Estimated by a model fitted to DFT

At the ML-HSE level, Cl on C's site next to interstitial Cu in 4H-SiC [P63mc] shows a binding energy of the complex (> 0 is attractive) for Cl_C⁰ + Cuᵢ⁰ → (Cl_C–Cuᵢ)⁰ of 1.69 eV. According to ML-estimated HSE, the Si_C-Cuᵢ associate in cubic diamond (C) has a binding energy of the complex (> 0 is attractive) for Si_C⁰ + Cuᵢ⁰ → (Si_C–Cuᵢ)⁰ of 0.18 eV. At the estimated HSE level, the Ga_N-Mg_Al associate in Al1 N1 shows a binding energy of the complex (> 0 is attractive) for Ga_N⁻ + Mg_Al⁻ → (Ga_N–Mg_Al)²⁻ of -0.61 eV. At the ML-predicted HSE level, the Al_In-Ge_In associate in CuAu-I ordered In₀.₅Ga₀.₅As (alloy with ordered site occupancy) shows a binding energy of the complex (> 0 is attractive) for EF at midgap of -0.08 eV. At the ML-HSE level, the Cd_Zr-Ta_Zr associate in monoclinic ZrO₂ shows a binding energy of the complex (> 0 is attractive) for neutral defects of 3.79 eV. At the ML-estimated HSE level, the Li_Zn-Cuᵢ associate in Se1 Zn1 shows a binding energy of the complex (> 0 is attractive) for neutral defects of 3.12 eV. At the surrogate HSE level, the Sr_Si-Cuᵢ associate in alpha-quartz SiO₂ [P3₂21] shows a binding energy of the complex (> 0 is attractive) for EF at midgap of 2.97 eV. According to ML-HSE, the Hf_Si-N_O associate in zircon (ZrSiO₄) has a binding energy of the complex (> 0 is attractive) for Hf_Si⁰ + N_O⁰ → (Hf_Si–N_O)⁰ of -0.04 eV. At the ML-predicted HSE level, the v_Hf-Cuᵢ associate in monoclinic ordered Hf₀.₅Zr₀.₅O₂ [Pc] (alloy with ordered site occupancy) shows a binding energy of the complex (> 0 is attractive) for Fermi level at the host's own trapped hole's level of 1.69 eV. According to surrogate HSE, the Pt_Si-Crᵢ associate in Si has a binding energy of the complex (> 0 is attractive) for neutral defects of 1.62 eV. At the surrogate HSE level, Ti on Ge's site next to a vacancy of Ge in alpha-quartz GeO2 [P3121] shows a binding energy of the complex (> 0 is attractive) for Ti_Ge⁺ + v_Ge⁰ → (Ti_Ge–v_Ge)⁺ of 1.95 eV. According to ML-HSE, the I_O-Ta_Hf associate in monoclinic HfO₂ [P2₁/c] has a binding energy of the complex (> 0 is attractive) for I_O⁺ + Ta_Hf⁺ → (I_O–Ta_Hf)²⁺ of -0.03 eV. According to surrogate HSE, the P_Ga-Fᵢ associate in Ga1 N1 has a binding energy of the complex (> 0 is attractive) for P_Ga⁰ + Fᵢ⁻ → (P_Ga–Fᵢ)⁻ of 0.8 eV. According to ML-HSE, the Fe_Si-Ge_Si associate in beta-Si₃N₄ has a binding energy of the complex (> 0 is attractive) for neutral defects of 0.04 eV. At the ML-estimated HSE level, the Te_O-W_Ga associate in monoclinic Ga₂O₃ shows a binding energy of the complex (> 0 is attractive) for Te_O²⁺ + W_Ga³⁺ → (Te_O–W_Ga)⁵⁺ of -1.4 eV. At the ML-estimated HSE level, the As_P-Cuᵢ associate in Ga1 P1 shows a binding energy of the complex (> 0 is attractive) for neutral defects of 0.15 eV. At the ML-HSE level, Mg on Sn's site next to Y on Sn's site in α-SnO [P4/nmm] shows a binding energy of the complex (> 0 is attractive) for neutral defects of 0.27 eV. At the surrogate HSE level, the Fᵢ-Oᵢ associate in cubic B1 N1 [F4̄3m] shows a binding energy of the complex (> 0 is attractive) for Fᵢ⁻ + Oᵢ⁰ → (Fᵢ–Oᵢ)⁻ of 1.21 eV. According to surrogate HSE, the F_O-Hf_Ga associate in monoclinic Ga1 In1 O4 Zn1 [P2/m] (alloy with ordered site occupancy) has a binding energy of the complex (> 0 is attractive) for neutral defects of -0.3 eV. At the surrogate HSE level, the O_Si-Si_Hf associate in tetragonal Hf1 O4 Si1 [I4₁/amd] shows a binding energy of the complex (> 0 is attractive) for O_Si³⁻ + Si_Hf²⁻ → (O_Si–Si_Hf)⁵⁻ of 0.35 eV. According to surrogate HSE, the Sn_Al-Crᵢ associate in alpha-Al₂O₃ [R3̄c] has a binding energy of the complex (> 0 is attractive) for Sn_Al⁻ + Crᵢ⁻ → (Sn_Al–Crᵢ)²⁻ of 0.71 eV. At the estimated HSE level, the Ca_Zn-Ni_Zn associate in O1 Zn1 shows a binding energy of the complex (> 0 is attractive) for EF at midgap of 0.02 eV. At the surrogate HSE level, the Au_Ge-Crᵢ associate in Ge shows a binding energy of the complex (> 0 is attractive) for neutral defects of 1.88 eV. According to surrogate HSE, the Ca_In-Zr_In associate in bixbyite In₂O₃ [Ia3̄] has a binding energy of the complex (> 0 is attractive) for neutral defects of 2.53 eV.